ML estimates (not simulated directly).

We ran ML-r2SCAN on Ni3Ca deposited on a-HfO2 (remark: a learned potential made the glass; this method failed a lab check) and found that its metal gate effective work function is 3.48 eV.